Surrogate-model predictions

Within surrogate r²SCAN+rVV10, anti-ThCr2Si2-type La$_2$BiO$_2$(101) on rhombohedral LaSb$_5$O$_{12}$(10-14) (remark: this method failed a lab check: work of separation) is found to have an ideal work of separation (W$_{sep}$) of 1.99 J/m^2.